Task: estimate the ML-r²SCAN result for tetragonal B2Mn2N3ScY2 (space group I4/mmm, tetragonal).
Answer: bulk modulus 165 GPa

Task: estimate the ML-r2SCAN+U result for CuSi7V8O32 (space group Cm).
Answer: bulk modulus 184 GPa

Q: What does ML-r²SCAN give for trigonal Al2KMg2 (space group P3m1, trigonal)?
A: The bulk modulus is 26.9 GPa.

Q: What does ML-r²SCAN give for LaIn2 (space group P6/mmm)?
A: The bulk modulus is 56 GPa.

Q: What does ML-r2SCAN+rVV10 give for CdIn2S4 (space group Imma)?
A: The bulk modulus is 76 GPa.

Q: What does ML-r2SCAN+U give for hexagonal Fe2Pb3Se6 (space group P-6, hexagonal)?
A: The bulk modulus is 29.0 GPa.

Q: What does ML-r2SCAN+rVV10 give for cubic aluminum antimonide (space group Pm-3n, cubic)?
A: The bulk modulus is 43.4 GPa.

Task: estimate the ML-r²SCAN result for tetragonal Al3LaZn (space group I-4m2, tetragonal).
Answer: bulk modulus 75 GPa

Task: estimate the ML-r²SCAN result for tetragonal In2SbSe (space group P4/mmm, tetragonal).
Answer: bulk modulus 58 GPa

Task: estimate the ML-r²SCAN result for tetragonal Ag3Sr4Zn (space group P4/mmm, tetragonal).
Answer: bulk modulus 30.3 GPa

Task: estimate the ML-r²SCAN result for Mg3Ni2Ge (space group Fd-3m).
Answer: bulk modulus 93 GPa

Q: What does ML-r²SCAN give for trigonal Zr2CH (space group P3m1, trigonal)?
A: The bulk modulus is 153 GPa.

Task: estimate the ML-r²SCAN result for Ga10Ge12IrPd (space group C2/m).
Answer: bulk modulus 75 GPa

Q: What does ML-r2SCAN+rVV10 give for rhombohedral Ga7Ir8LaY4 (space group R-3m, rhombohedral)?
A: The bulk modulus is 153 GPa.

Task: estimate the ML-r²SCAN result for rhombohedral cadmium aluminate (space group R-3, rhombohedral).
Answer: bulk modulus 125 GPa

Q: What does ML-r2SCAN+rVV10 give for triclinic C8H7CuO2S (space group P1, triclinic)?
A: The bulk modulus is 15.2 GPa.

Q: What does ML-r²SCAN give for monoclinic AlCo2Si (space group P2_1/m, monoclinic)?
A: The bulk modulus is 195 GPa.

Task: estimate the ML-r2SCAN+U result for rhombohedral Au9Co2Mn4O3Ti2 (space group R3, rhombohedral).
Answer: bulk modulus 137 GPa

Task: estimate the ML-r2SCAN+U result for orthorhombic Na3O4Pu (space group Cmmm, orthorhombic).
Answer: bulk modulus 69 GPa

Task: estimate the ML-r²SCAN result for cubic Al2Ca (space group P4_332, cubic).
Answer: bulk modulus 58 GPa

Task: estimate the ML-r²SCAN result for Fe4B3W3Au12 (space group Cmcm).
Answer: bulk modulus 169 GPa

Q: What does ML-r2SCAN+U give for Er2ScInNi4O10 (space group C2/c)?
A: The bulk modulus is 172 GPa.

Q: What does ML-r²SCAN give for rhombohedral ScSi3Y3 (space group R3c, rhombohedral)?
A: The bulk modulus is 79 GPa.

Q: What does ML-r²SCAN give for CeNH (space group R-3m)?
A: The bulk modulus is 115 GPa.